# Values estimated by a neural network for real and hypothetical materials (not simulated directly)

When the (032) surface of AgCuPu2O8 (P-1) is calculated with ML-r²SCAN, the valence band maximum below the vacuum level is 6.52 eV.